Estimated by a model fitted to DFT

| formula | method | remark | result |
|---|---|---|---|
| Mo3Si(110)/Co2FeAl(110) interface | estimated r2SCAN+rVV10 | - | separation work 4.5 J/m^2 |
| Ni3Se2(11-20)/Mo2N(001) interface | estimated r2SCAN+rVV10 | - | separation work 3.2 J/m^2 |
| Re(0001)/C-terminated Ti3AlC(001) (antiperovskite type) | estimated r2SCAN+rVV10 | this method has passed no lab check, and failed one on pairs that react | ideal work of separation (W_sep) 4.5 J/m^2 |
| F-43m BP(110) on F-43m AgI(110) | estimated r2SCAN+rVV10 | - | separation work 0.6 J/m^2 |
| Ce(001)/LaInO3(100) (orthorhombic perovskite type) | estimated r2SCAN+rVV10 | this method failed a lab check: a work of adhesion's change between two substrates | ideal work of separation (W_sep) 2.8 J/m^2 |
| Ru(0001)/FeRh(111) interface | estimated r2SCAN+rVV10 | - | separation work 4.3 J/m^2 |
| NbPd3(001)/RbCaF3(100) interface | estimated r2SCAN+rVV10 | this method failed a lab check: work of separation | separation work 1 J/m^2 |
| YRh2(111)/NbIr3(100) interface | estimated r2SCAN+rVV10 | - | separation work 4.6 J/m^2 |
| Os(0001)/Al-terminated Ti3AlC2(0001) (312 MAX type) | estimated r2SCAN+rVV10 | this method has passed no lab check, and failed one on pairs that react | ideal work of separation (W_sep) 4.4 J/m^2 |
| C2/c Cu6Sn5(100) on R-3m B(11-20) | estimated r2SCAN+rVV10 | this method failed a lab check: work of separation | separation work 2.6 J/m^2 |
| Ti5Si3(10-10)/Cu(110) interface | estimated r2SCAN+rVV10 | - | separation work 3.7 J/m^2 |
| Al(100)/RuO2(110) interface | estimated r2SCAN+rVV10 | - | separation work 3.5 J/m^2 |
| Pd(111)/InP(111)A interface | estimated r2SCAN+rVV10 | this method failed a lab check: work of separation | separation work 2.8 J/m^2 |
| Cmcm Pd3Te2(110) on R-3m SrUO4(01-12) | estimated r2SCAN+rVV10 | this method failed a lab check: work of separation | separation work 0.6 J/m^2 |
| P63/mmc La(0001) on I-42d CuInS2(101) | estimated r2SCAN+rVV10 | this method failed a lab check: work of separation | separation work 2.3 J/m^2 |
| TiSi(001)/VTc(111) interface | estimated r2SCAN+rVV10 | - | separation work 4.1 J/m^2 |
| hexagonal NbN(10-10)/PbTe(100) interface | estimated r2SCAN+rVV10 | this method failed a lab check: work of separation | separation work 0.5 J/m^2 |
| Zr3Te(110)/YB6(110) interface | estimated r2SCAN+rVV10 | - | separation work 4.7 J/m^2 |
| FeP2(010)/Na2Te(110) interface | estimated r2SCAN+rVV10 | - | separation work 0.5 J/m^2 |
| GaF3(10-14)/KBiS2(11-20) interface | estimated r2SCAN+rVV10 | - | separation work 0.8 J/m^2 |
| tetragonal MoO2(001)/SrGd2O4(001) interface | estimated r2SCAN+rVV10 | this method failed a lab check: work of separation | separation work 1.9 J/m^2 |
| ZrB12(100)/Cr3C(011) interface | estimated r2SCAN+rVV10 | - | separation work 5.1 J/m^2 |
| CoGe2(201)/NiAl(110) interface | estimated r2SCAN+rVV10 | - | separation work 3 J/m^2 |
| P-6c2 BaTiSi3O9(0001) on Fd-3m Si(111) | estimated r2SCAN+rVV10 | - | separation work 2.5 J/m^2 |